Machine-learning estimates, not calculations

At the ML-estimated HSE06 level, the nitrogen-copper pair (N_{Si}–Cu_{i}) in diamond cubic silicon (Fd-3m) shows an Eb (EF at midgap, positive = bound) of 1.15 eV.

According to estimated HSE06, Li on Ge's site next to Y on Ge's site in alpha-quartz GeO2 (P3121) has an Eb (Li_{Ge}^- + Y_{Ge}^0 → (Li_{Ge}-Y_{Ge})^-, positive = bound) of 2.44 eV.

According to surrogate HSE06, the barium-manganese pair (Ba_{Ga}–Mn_{Ga}) in wurtzite gallium nitride (P6_3mc) (remark: shallow levels aren't counted) has a transition level ε(2+/+) measured from the VBM of 0.18 eV.

At the surrogate r2SCAN level, interstitial bromine (Br_{i}) diffusion in zinc blende ZnS (+1 charge state) shows a migration barrier of 0.66 eV.

At the ML-HSE06 level, interstitial F next to interstitial Ni in 2H-WSe2 (P63/mmc) (remark: shallow levels aren't counted) shows a transition level ε(0/−) measured from the VBM of 1.12 eV.

At the surrogate r2SCAN level, vacancy-mediated tantalum diffusion on the silicon sublattice in 4H-silicon carbide (+2 charge state) shows a migration barrier of 5.52 eV.

According to ML-HSE06, interstitial carbon (C_{i}) diffusion in orthorhombic disilicon dinitride oxide (-2 charge state) has a migration barrier of 2 eV.

According to ML-HSE06, interstitial Ni next to interstitial vanadium (V, which isn't a vacancy) in wurtzite ZnO (P63mc) (remark: shallow levels aren't counted) has a transition level ε(5+/4+) measured down from the CBM of 2.31 eV.

At the surrogate HSE06 level, the calcium-chromium pair (Ca_{Hf}–Cr_{i}) in monoclinic hafnium oxide (P2_1/c) shows an Eb (Ca_{Hf}^2- + Cr_{i}^+ → (Ca_{Hf}-Cr_{i})^-, positive = bound) of 0.93 eV.

According to surrogate HSE06, W on Hf's site next to interstitial Mn in HfSiO4 (I41/amd) has an Eb (EF at midgap, positive = bound) of 1.33 eV.

At the ML-HSE06 level, Ga on In's site next to a vacancy of O in bixbyite In2O3 (Ia-3) shows an Eb (EF at the CBM, positive = bound) of 0.41 eV.

At the surrogate HSE06 level, the oxygen-zirconium pair (O_{Si}–Zr_{Si}) in α-quartz silica (P3_221) (remark: shallow levels aren't counted) shows a transition level ε(+/0) measured from the VBM of 1.95 eV.

According to ML-HSE06, the chlorine-nickel pair (Cl_{Ge}–Ni_{Ge}) in germanium-I has an Eb (Cl_{Ge}^+ + Ni_{Ge}^2- → (Cl_{Ge}-Ni_{Ge})^-, positive = bound) of 1.59 eV.

At the estimated r2SCAN level, interstitial molybdenum (Mo_{i}) diffusion in zinc blende ZnSe (+2 charge state) shows a migration barrier of 1.05 eV.

According to ML-predicted HSE06, the phosphorus-antimony pair (P_{Y}–Sb_{Y}) in cubic yttrium oxide has an Eb (P_{Y}^2- + Sb_{Y}^0 → (P_{Y}-Sb_{Y})^2-, positive = bound) of 1.27 eV.

According to surrogate HSE06, the scandium-nickel pair (Sc_{In}–Ni_{i}) in CuAu-type InGaAs2 (an ordered alloy) has an Eb (Sc_{In}^0 + Ni_{i}^0 → (Sc_{In}-Ni_{i})^0, positive = bound) of 0.16 eV.

At the ML-predicted HSE06 level, the rhenium-chromium pair (Re_{Al}–Cr_{i}) in w-aluminum nitride (remark: shallow levels aren't counted) shows a transition level ε(−/2−) measured from the VBM of 5.5 eV.

According to surrogate HSE06, S on O's site next to Ta on Zr's site in monoclinic ZrO2 (P21/c) (remark: shallow levels aren't counted) has a transition level ε(7+/5+) measured from the VBM of 0.81 eV.

According to ML-predicted HSE06, W migration by the interstitial mechanism in SnO (P4/nmm) (tetragonal, charge +6) has a migration barrier of 1.6 eV.

According to ML-estimated HSE06, the beryllium-antimony pair (Be_{La}–Sb_{Al}) in rhombohedral perovskite lanthanum aluminate has an Eb (neutral pair from neutral constituents, positive = bound) of 3.73 eV.

According to ML-HSE06, S on O's site next to Sr on Ga's site in beta-Ga2O3 (C2/m) has an Eb (S_{O}^2+ + Sr_{Ga}^- → (S_{O}-Sr_{Ga})^+, positive = bound) of 1.1 eV.

At the ML-estimated HSE06 level, the oxygen-scandium pair (O_{La}–Sc_{La}) in A-lanthanum oxide (remark: shallow levels aren't counted) shows a transition level ε(−/3−) measured from the VBM of 3.43 eV.

According to estimated HSE06, the tungsten-vacancy pair (W_{Hf}–Va_{Hf}) in HfZrO4 (HZO) (Pc) (an ordered alloy) (remark: shallow levels aren't counted) has a transition level ε(4−/5−) measured from the VBM of 5.26 eV.

According to surrogate HSE06, the silicon-tin pair (Si_{Sc}–Sn_{Sc}) in cubic scandium oxide (Ia-3) has an Eb (Si_{Sc}^+ + Sn_{Sc}^- → (Si_{Sc}-Sn_{Sc})^0, positive = bound) of 0.68 eV.

At the ML-estimated r2SCAN level, As migration by the interstitial mechanism in TiO2 (P42/mnm) (rutile, charge +1) shows a migration barrier of 0.87 eV.

According to estimated HSE06, the arsenic-germanium pair (As_{Al}–Ge_{Al}) in theta-alumina (C2/m) has an Eb (As_{Al}^0 + Ge_{Al}^- → (As_{Al}-Ge_{Al})^-, positive = bound) of 0.37 eV.

At the ML-predicted HSE06 level, the yttrium-oxygen pair (Y_{W}–O_{i}) in tungstenite (tungsten disulfide) (P6_3/mmc) shows an Eb (neutral pair from neutral constituents, positive = bound) of 0.87 eV.

At the ML-HSE06 level, O on N's site next to P on B's site in BN (F-43m) (remark: shallow levels aren't counted) shows a transition level ε(3+/+) measured down from the CBM of 3.75 eV.

At the ML-r2SCAN level, interstitial tin (Sn_{i}) diffusion in zinc blende ZnTe (+2 charge state) shows a migration barrier of 1.05 eV.

According to ML-estimated HSE06, the aluminum-cobalt pair (Al_{Ga}–Co_{i}) in zinc blende gallium phosphide (F-43m) (remark: shallow levels aren't counted) has a transition level ε(0/−) measured from the VBM of 2.19 eV.

According to ML-estimated HSE06, the oxygen-potassium pair (O_{P}–K_{i}) in zinc blende indium phosphide has an Eb (O_{P}^0 + K_{i}^+ → (O_{P}-K_{i})^+, positive = bound) of 0.28 eV.

At the ML-estimated HSE06 level, La on Si's site next to interstitial N in β-Si3N4 (P63/m) (remark: shallow levels aren't counted) shows a transition level ε(+/0) measured from the VBM of 1.09 eV.